Predictions of a model fitted to DFT for materials that may not exist (not calculations).

ML-r2SCAN+rVV10 run on Co₂La₆STe₃ [C2/m, no. 12] finished: absorption of a small sphere in water (400 to 700 nm) = 12 μm²/μm³
ML-r²SCAN run on CuGa₃Mg₂ [P6₃/mmc, no. 194] finished: absorption of a small sphere in water (400 to 700 nm) = 7.6 μm²/μm³
ML-r²SCAN run on Al₂Fe₁₆Ga₃Hf₃ [Fd3̄m, no. 227] finished: absorption of a small sphere in water (400 to 700 nm) = 14 μm²/μm³
ML-r²SCAN run on GeLaY₂ [Cmcm, no. 63] finished: absorption of a small sphere in water (400 to 700 nm) = 18 μm²/μm³
ML-r²SCAN run on AlCa₅Ga₄ [P4/mmm, no. 123] finished: absorption of a small sphere in water (400 to 700 nm) = 25 μm²/μm³
ML-r²SCAN run on Ag₃AuLa₄ [P4/mmm, no. 123] finished: absorption of a small sphere in water (400 to 700 nm) = 28 μm²/μm³
ML-r²SCAN run on Bi₂InO₂TiZn₂ [P4/mmm, no. 123] finished: absorption of a small sphere in water (400 to 700 nm) = 12 μm²/μm³
ML-r²SCAN run on Mg₆Si₂Tc [P4/mmm, no. 123] finished: absorption of a small sphere in water (400 to 700 nm) = 11 μm²/μm³
ML-r²SCAN run on Ag₂AuF₁₀Ti₄ [P1̄, no. 2] finished: absorption of a small sphere in water (400 to 700 nm) = 13 μm²/μm³
ML-r²SCAN run on H₄Hf₄Sc [I4/m, no. 87] finished: absorption of a small sphere in water (400 to 700 nm) = 17 μm²/μm³
ML-r²SCAN run on MnAu6B [I4/mmm] finished: absorption of a small sphere in water (400 to 700 nm) = 22 μm²/μm³
ML-r²SCAN run on ScPd2 [P63/mmc] finished: absorption of a small sphere in water (400 to 700 nm) = 13 μm²/μm³
ML-r²SCAN run on La₂Sn₃Ti [Cccm, no. 66] finished: absorption of a small sphere in water (400 to 700 nm) = 14 μm²/μm³
ML-r²SCAN run on SrAg2Au3 [Cmcm] finished: absorption of a small sphere in water (400 to 700 nm) = 31 μm²/μm³
ML-r2SCAN+rVV10 run on STe₃Y₄ [Cmmm, no. 65] finished: absorption of a small sphere in water (400 to 700 nm) = 25 μm²/μm³
ML-r2SCAN+rVV10 run on Au₂PdTe₆ [P3̄1m, no. 162] finished: absorption of a small sphere in water (400 to 700 nm) = 13 μm²/μm³